Calculated results with some random noise added

crystal	space group	case	theory	remark	result
h-boron nitride	P6_3/mmc	Be_B-Be_B complex	approximate hybrid DFT (HSE06)	-	(0/+) CTL below the CBM 5.91 eV
ordered Hf0.5Zr0.5O2	Pc	C_O-La_Zr complex, atomically ordered alloy	approximate hybrid DFT (HSE06)	the host may rearrange around C_O–La_Zr(+5); C_O–La_Zr(+5) may not be converged; the host may rearrange around C_O(+6); C_O(+6) may not be converged	binding energy of the complex for (C_O-La_Zr)⁵⁺ formed from C_O⁶⁺ + La_Zr⁻ (positive means attraction) 1.31 eV
β-trisilicon tetranitride	-	C_N-O_i complex	approximate hybrid DFT (HSE06)	the host may rearrange around C_N–O_i(-3)	(3-/-) CTL below the CBM 1.57 eV
gallium sesquioxide (Ga2O3)	C2/m	Mo_i diffusion, β-phase, q = +2, unpaired electrons: 2	approximate DFT (r2SCAN)	In r2SCAN a form with the displaced host atom further from the guest, or the host further rearranged, lies up to 0.3 eV below the lowest compact form	E_m along [0 1 0] 1.49 eV
m-hafnium(IV) oxide	-	Ti_Hf-F_i complex	approximate hybrid DFT (HSE06)	Ti_Hf–F_i can rearrange into a lower defect; F_i can rearrange into a lower defect	binding energy of the complex for (Ti_Hf-F_i)²⁻ formed from Ti_Hf⁻ + F_i⁻ (positive means attraction) -0.23 eV
zinc-blende gallium(III) antimonide	-	Ga_Sb-Zn_Ga complex	approximate hybrid DFT (HSE06)	-	(2-/-) CTL above the VBM 1.16 eV
wurtzite gallium mononitride	P6_3mc	Be_Ga-Sn_Ga complex	approximate hybrid DFT (HSE06)	-	binding energy of the complex for (Be_Ga-Sn_Ga)⁰ formed from Be_Ga⁻ + Sn_Ga⁺ (positive means attraction) 0.8 eV
lanthanum sesquioxide (La2O3)	P-3m1	Co_i diffusion, hexagonal, q = +1, unpaired electrons: 2	approximate hybrid DFT (HSE06)	-	2D migration barrier in the (0 0 1) plane 0.78 eV
zinc-blende aluminium arsenide	-	Be_Al-V_Al complex	approximate hybrid DFT (HSE06)	the host may rearrange around Be_Al–v_Al(0); Be_Al–v_Al can rearrange into a lower defect	(2-/0) CTL above the VBM 1.01 eV
monoclinic zirconium(IV) oxide	P2_1/c	Y_Zr-Y_Zr complex	approximate hybrid DFT (HSE06)	the host may rearrange around Y_Zr–Y_Zr(+1)	(0/+) CTL above the VBM 0.53 eV
diamond cubic elemental silicon	-	In_Si-S_Si complex	approximate hybrid DFT (HSE06)	-	(0/+) CTL below the CBM 0.38 eV
magnesium monoxide (MgO)	Fm-3m	Al_Mg-N_O complex	approximate hybrid DFT (HSE06)	-	(+/2+) CTL above the VBM 0.68 eV
alpha-aluminum(III) oxide	R-3c	Ge_Al-Zr_Al complex	approximate hybrid DFT (HSE06)	some electrons of Ge_Al–Zr_Al(-4) may be the host's own; Ge_Al–Zr_Al(-4) may not be converged; the host may rearrange around Ge_Al–Zr_Al(-4); some electrons of Ge_Al(-3) may be the host's own	binding energy of the complex for (Ge_Al-Zr_Al)⁴⁻ formed from Ge_Al³⁻ + Zr_Al⁻ (positive means attraction) 1.43 eV
indium gallium zinc oxide (InGaZnO4)	P2/m	H_i-H_i complex, atomically ordered alloy	approximate hybrid DFT (HSE06)	-	binding energy of the complex for Fermi level at the valence band maximum (positive means attraction) -0.45 eV
carborundum (SiC)	P6_3mc	diffusion of the S_Si-V_Si complex, 4H, q = -2	approximate DFT (r2SCAN)	-	2D migration barrier in the (0 0 1) plane 4.4 eV
zinc-blende ZnSe	F-43m	vacancy of Se next to a vacancy of Zn	approximate hybrid DFT (HSE06)	-	binding energy of the complex for (V_Se-V_Zn)²⁻ formed from V_Se⁰ + V_Zn²⁻ (positive means attraction) 0.75 eV
2H-tungsten(IV) selenide	P6_3/mmc	P_Se-P_Se complex	approximate hybrid DFT (HSE06)	P_Se–P_Se(-1) has its parts in two layers; P_Se–P_Se(-2) has its parts in two layers	(2-/-) CTL above the VBM 0.81 eV
diamond (carbon)	-	S_C-C_i complex	approximate hybrid DFT (HSE06)	the host may rearrange around S_C–C_i(0)	(0/+) CTL above the VBM 1.18 eV
lithium metatantalate (LiTaO3)	R3c	As_i diffusion, rhombohedral, q = +5	approximate hybrid DFT (HSE06)	The lowest form's or the saddle's largest moves, in the smaller cell and then in HSE06, add up to over 0.8 Å, so HSE06's value is less sure	three-dimensional migration energy 2.95 eV
hafnium(IV) silicate (HfSiO4)	I4_1/amd	point defect P_Si	approximate hybrid DFT (HSE06)	some electrons of P_Si(-3) may be the host's own; some electrons of P_Si(-5) may be the host's own; P_Si(-5) may not be converged	(5-/3-) CTL above the VBM 6.96 eV
2H-tungsten(IV) sulfide	-	O_S-H_i complex	approximate hybrid DFT (HSE06)	-	binding energy of the complex for (O_S-H_i)⁺ formed from O_S⁰ + H_i⁺ (positive means attraction) 0.65 eV
sinoite (disilicon dinitride oxide)	-	B_Si-P_Si complex	approximate hybrid DFT (HSE06)	-	binding energy of the complex for Fermi level at the valence band maximum (positive means attraction) 0.13 eV
low quartz (silicon(IV) oxide)	-	C_O-Ga_Si complex	approximate hybrid DFT (HSE06)	C_O–Ga_Si(+1) has rearranged away from the named sites; C_O–Ga_Si can rearrange into a lower defect	(0/+) CTL above the VBM 3.82 eV
tin(II) oxide (SnO)	P4/nmm	W_i diffusion, tetragonal, q = +2, unpaired electrons: 2	approximate DFT (r2SCAN)	The search reached its limit of time before it had tried every likely hop, so a lower path is likelier than usual; r2SCAN's barrier changed by +0.36 eV from the smaller supercell to the larger, so it may not be converged in the cell's size; If the spin changes on the way, to 0 unpaired electrons, the barrier in r2SCAN could be as low as 2.15 eV; If the spin changes on the way, to 0 unpaired electrons, the barrier in HSE06 could be as low as 2.08 eV	2D migration barrier in the (0 0 1) plane 3.21 eV